Surrogate-model predictions

Q: What does ML-r²SCAN+rVV10 give for Fd-3m Ge(110) covered by Fd-3m SrPd₂(111) (remark: this method failed a lab check: work of separation)?
A: The interfacial work of separation is 1.99 J/m2.